Neural-network predictions for known or invented materials (not calculations):

At the ML-HSE06+SOC level, the AlP/In₀.₅Al₀.₅As₀.₅P₀.₅ heterojunction, strained to GaAs (001) (remark: this method failed a lab check) shows a hole barrier from the first layer into the second of -0.5 eV.
According to ML-r2SCAN with HSE06 band edges, RhTe/Ge(111) (remark: this method failed a lab check) has an electron barrier of 0.6 eV.
According to ML-r2SCAN+rVV10, amorphous Hf41Zr35Al12Pt12 oxide (remark: a learned potential made the glass) has a density of 7.4 g/cm³.
At the ML-r2SCAN+rVV10 with HSE06 band edges level, a missing antimony atom in BiIr₂SbS₂ [P2₁] (remark: further charges may be stable) shows a transition level above valence band (0/-1) of 0.7 eV.